ML estimates for real and hypothetical materials

[ML-r²SCAN] orthorhombic BaOSZn (space group Cmc21, #36), at a temperature of 300 K: percent 4-phonon contribution to τ⁻¹ of heat-carrying phonons = 8.3
[ML-r²SCAN] monoclinic CrLu2O6 (space group C2/c, #15), at a temperature of 300 K: percent 4-phonon contribution to τ⁻¹ of heat-carrying phonons = 14.4
[ML-r2SCAN+rVV10] Cu2CdSnTe4 (space group I-42m), at 300 K: percent 4-phonon contribution to τ⁻¹ of heat-carrying phonons = 19.6
[ML-r²SCAN] hexagonal AsK3O4 (space group P63, #173), at a temperature of 300 K: percent 4-phonon contribution to τ⁻¹ of heat-carrying phonons = 23.8
[ML-r²SCAN] FeAsO4 (space group Cmmm), at 300 K: percent 4-phonon contribution to τ⁻¹ of heat-carrying phonons = 4.63
[ML-r2SCAN+rVV10] tetragonal CuInS4Sc2 (space group P4mm, #99), at a temperature of 300 K: percent 4-phonon contribution to τ⁻¹ of heat-carrying phonons = 22.7
[ML-r2SCAN+rVV10] monoclinic K7LuS7Sn (space group P21, #4), at a temperature of 300 K: percent 4-phonon contribution to τ⁻¹ of heat-carrying phonons = 12.0
[ML-r2SCAN+U+rVV10] trigonal Br6VZr (space group P-31m, #162), at a temperature of 300 K: percent 4-phonon contribution to τ⁻¹ of heat-carrying phonons = 18.5
[ML-r²SCAN] tetragonal CoCuS4Zn2 (space group I-4, #82), at a temperature of 300 K: percent 4-phonon contribution to τ⁻¹ of heat-carrying phonons = 19.4
[ML-r²SCAN] SrSc2SiO6 (space group P212121), at 300 K: percent 4-phonon contribution to τ⁻¹ of heat-carrying phonons = 6.6
[ML-r2SCAN+rVV10] monoclinic C20H14OS (space group P21/m, #11), at a temperature of 300 K: percent 4-phonon contribution to τ⁻¹ of heat-carrying phonons = 16.8
[ML-r2SCAN+U] monoclinic LaO4V (space group P2/c, #13), at a temperature of 300 K: percent 4-phonon contribution to τ⁻¹ of heat-carrying phonons = 6.5
[ML-r2SCAN+rVV10] tetragonal Al2O4Te (space group I4/m, #87), at a temperature of 300 K: percent 4-phonon contribution to τ⁻¹ of heat-carrying phonons = 3.86
[ML-r²SCAN] rhombohedral InLi3O8V2 (space group R3, #146), at a temperature of 300 K: percent 4-phonon contribution to τ⁻¹ of heat-carrying phonons = 10.9
[ML-r2SCAN+rVV10] orthorhombic Ba2Se3Zn (space group Pnma, #62), at a temperature of 300 K: percent 4-phonon contribution to τ⁻¹ of heat-carrying phonons = 6.1
[ML-r²SCAN] triclinic Al2As3IrO15Ru2 (space group P-1, #2), at a temperature of 300 K: percent 4-phonon contribution to τ⁻¹ of heat-carrying phonons = 3.92
[ML-r²SCAN] rhombohedral Co15S32TlZn8 (space group R-3m, #166), at a temperature of 300 K: percent 4-phonon contribution to τ⁻¹ of heat-carrying phonons = 4.30
[ML-r²SCAN] tetragonal AgAlHg7In2S12 (space group I-4, #82), at a temperature of 300 K: percent 4-phonon contribution to τ⁻¹ of heat-carrying phonons = 39.0
[ML-r²SCAN] monoclinic O17V2W4 (space group P2/m, #10), at a temperature of 300 K: percent 4-phonon contribution to τ⁻¹ of heat-carrying phonons = 11.1
[ML-r2SCAN+rVV10] orthorhombic Ba2Mg3S3Se10Si4 (space group Pmn21, #31), at a temperature of 300 K: percent 4-phonon contribution to τ⁻¹ of heat-carrying phonons = 13.2
[ML-r²SCAN] Ba2GaNbO6 (space group P-6m2), at 300 K: percent 4-phonon contribution to τ⁻¹ of heat-carrying phonons = 5.74
[ML-r2SCAN+U] CdMn2GeO6 (space group R3), at 300 K: percent 4-phonon contribution to τ⁻¹ of heat-carrying phonons = 4.79
[ML-r²SCAN] monoclinic AlK2O5Sb (space group P21/c, #14), at a temperature of 300 K: percent 4-phonon contribution to τ⁻¹ of heat-carrying phonons = 15.9
[ML-r2SCAN+rVV10] rhombohedral CaK3Sb3Sr2 (space group R3, #146), at a temperature of 300 K: percent 4-phonon contribution to τ⁻¹ of heat-carrying phonons = 9.4
[ML-r2SCAN+rVV10] monoclinic C13H14F3NO3 (space group P21, #4), at a temperature of 300 K: percent 4-phonon contribution to τ⁻¹ of heat-carrying phonons = 22.5
[ML-r²SCAN] NaGdCr2O8 (space group I-4m2), at 300 K: percent 4-phonon contribution to τ⁻¹ of heat-carrying phonons = 18.0
[ML-r²SCAN] SnVO4F (space group C2/m), at 300 K: percent 4-phonon contribution to τ⁻¹ of heat-carrying phonons = 31.4
[ML-r²SCAN] tetragonal O4SbYb (space group I41/a, #88), at a temperature of 300 K: percent 4-phonon contribution to τ⁻¹ of heat-carrying phonons = 5.08
[ML-r²SCAN] tetragonal Bi2Hf2O5S2 (space group I4/mmm, #139), at a temperature of 300 K: percent 4-phonon contribution to τ⁻¹ of heat-carrying phonons = 12.9
[ML-r2SCAN+U+rVV10] hexagonal Cl3CsV (space group P63/mmc, #194), at a temperature of 300 K: percent 4-phonon contribution to τ⁻¹ of heat-carrying phonons = 19.1
[ML-r2SCAN+U] Cu2TiO4 (space group C2/c), at 300 K: percent 4-phonon contribution to τ⁻¹ of heat-carrying phonons = 9.6
[ML-r²SCAN] Nd3SO7 (space group Amm2), at 300 K: percent 4-phonon contribution to τ⁻¹ of heat-carrying phonons = 11.1